These calculated values have been blurred a little, so none is exact

alpha-Al2O3, one F atom in place of a host O atom and the F-on-O substitution side by side; approximate HSE06; energy of the +2/0 transition above the valence band top: 6.79 eV